Properties predicted by machine learning for real and hypothetical materials:

When GaAgTeS [Cc] (temperature: 300 K) is calculated with ML-r²SCAN+rVV10, the median lifetime of heat-carrying phonons is 11.0 ps.
We ran ML-DFT (r2SCAN) on AuAgCu2 [P4/mmm] and found that its interband contribution to ε2 at 0.5 eV is 44.2.
When In2Fe2Si3 [Cmcm] is calculated with ML-DFT (r2SCAN), the energy change from FM to the most stable non-FM ordering is -18 meV per magnetic atom.
We ran ML-DFT (r2SCAN) on CuSn3Ba2As4 [P-4m2] and found that its real permittivity ε′ at 633 nm is 8.3.
When Ga2InNaBr8 [P-3] is calculated with ML-r²SCAN+rVV10, the predicted minimum direct band gap with spin-orbit coupling is 3.63 eV.
When Mg2Al6InNi2Ag [R-3m] is calculated with ML-DFT (r2SCAN), the stiffness matrix element C33 is 154 GPa.
We ran ML-DFT (r2SCAN) on TaOBr3 [I4cm] and found that its energy separation between the two lowest conduction bands is 0.05 eV.
When InMnRe [Imma] is calculated with ML-DFT (r2SCAN), the largest local spin moment inside an integration sphere is 3.28 μ_B.